1. rhombohedral HfAlC2 [No. 166], (01-18)-oriented surface: ML-r²SCAN adsorption energy E_ads of H at the r2SCAN level -1.42 eV
2. CaNi2Ga [Pmma], (001) surface: ML-BEEF-vdW, on RPBE's structures BEEF-vdW adsorption energy of CH3 0.59 eV
3. orthorhombic LiNiSbO4 [No. 74], (101)-oriented surface: ML-RPBE RPBE-calculated carbon adsorption energy ΔE_C* 3.90 eV
4. trigonal Ca2UO6 [No. 162], (10-11)-oriented surface: ML-r²SCAN adsorption energy E_ads of N at the r2SCAN level 2.09 eV
5. tetragonal AgCu2PS4 [No. 121], (102)-oriented surface: ML-RPBE ΔE_ads(CH3) at the RPBE level 0.78 eV
6. cubic LiHfPtGa [No. 216], (100)-oriented surface: ML-RPBE ΔE_ads(OH) at the RPBE level -1.71 eV
7. tetragonal HfCu6Pb [No. 123], (112)-oriented surface: ML-r²SCAN adsorption energy E_ads of F at the r2SCAN level -1.95 eV
8. triclinic AuMn6S8 [No. 2], (100)-oriented surface: ML-RPBE RPBE-calculated carbon adsorption energy ΔE_C* 3.57 eV
9. hexagonal ZrRuSn [No. 189], (10-10)-oriented surface: ML-BEEF-vdW, on RPBE's structures ΔE_ads of O* (DFT, BEEF-vdW) -1.92 eV
10. Ni2MnS4 [Imma], (010) surface: ML-RPBE ΔE_ads(OH) at the RPBE level 0.76 eV
11. rhombohedral Sn5Te6 [No. 166], (01-15)-oriented surface: an ML model of the study of adsorption in HSE06 (starting from r2SCAN+rVV10's structures) E_ads of CO (HSE06) -0.10 eV
12. rhombohedral CaNiCu2 [No. 166], (0001)-oriented surface: ML-r²SCAN E_ads of OOH (r2SCAN) 1.39 eV
13. orthorhombic K15Sr3La2Si24Au16 [No. 36], (510)-oriented surface: ML-BEEF-vdW, on RPBE's structures ΔE_ads of H* (DFT, BEEF-vdW) -0.33 eV
14. cubic RhRu3 [No. 221], (111)-oriented surface: an ML model of the study of adsorption in HSE06 (starting from r2SCAN's structures) H adsorption energy (HSE06) -0.73 eV
15. monoclinic Y3AlSi5 [No. 15], (11-2)-oriented surface: an ML model of the study of adsorption in HSE06+D4 (starting from r2SCAN's structures) HSE06-D4 Ead of N -1.03 eV
16. orthorhombic Zr3RhC [No. 63], (011)-oriented surface: ML-RPBE ΔE_ads(CH3) at the RPBE level -0.05 eV
17. cubic Ca4MgPt [No. 216], (311)-oriented surface: ML-RPBE RPBE-calculated hydrogen adsorption energy ΔE_H* -0.64 eV
18. orthorhombic CuAsO [No. 60], (100)-oriented surface: an ML model of the study of adsorption in HSE06+D4 (starting from r2SCAN's structures) HSE06-D4 Ead of O 2.07 eV
19. orthorhombic La3MgO [No. 65], (010)-oriented surface: ML-r²SCAN adsorption energy E_ads of H at the r2SCAN level -0.81 eV
20. monoclinic caesium zinc phosphate [No. 14], (010)-oriented surface: ML-r²SCAN E_ads of H2O (r2SCAN) -0.85 eV
21. YCu5 [P6/mmm], (11-20) surface: ML-RPBE RPBE-calculated hydrogen adsorption energy ΔE_H* -0.52 eV
22. ScRh3Si2 [C2/m], (20-1) surface: ML-RPBE RPBE-calculated carbon adsorption energy ΔE_C* 2.46 eV
23. trigonal Mn3Bi9Pd4Au8 [No. 164], (0001)-oriented surface: an ML model of the study of adsorption in HSE06+D4 (starting from r2SCAN's structures) HSE06-D4 Ead of H 0.18 eV
24. Heusler ScCu2Al, (110)-oriented surface: ML-r²SCAN E_ads of HCOO (r2SCAN) -3.59 eV
25. tetragonal CoZn4 [No. 87], (121)-oriented surface: ML-RPBE RPBE-calculated hydrogen adsorption energy ΔE_H* -0.11 eV
26. HfSiO4 [I41/a], (001) surface: ML-RPBE RPBE-calculated hydrogen adsorption energy ΔE_H* 1.27 eV
27. hexagonal Ca5Mn5O13 [No. 189], (11-20)-oriented surface: ML-RPBE RPBE-calculated nitrogen adsorption energy ΔE_N* 1.48 eV
28. tetragonal SrAu2Bi2 [No. 129], (100)-oriented surface: an ML model of the study of adsorption in HSE06+D4 (starting from r2SCAN's structures) energy of adsorption of NH3 from the D4-corrected HSE06 hybrid functional -0.78 eV
29. orthorhombic HoC4Ge2 [No. 62], (410)-oriented surface: an ML model of the study of adsorption in HSE06+D4 (starting from r2SCAN+rVV10's structures) HSE06-D4 Ead of O -0.78 eV
30. Sr2LiYSe3S3 [P-43m], (100) surface: ML-RPBE RPBE-calculated oxygen adsorption energy ΔE_O* 0.99 eV
31. Ca2Ir [Fm-3m], (110) surface: ML-r²SCAN E_ads of CO (r2SCAN) -2.58 eV
32. orthorhombic In4SnSe7 [No. 31], (010)-oriented surface: ML-RPBE ΔE_ads(CO) at the RPBE level -0.08 eV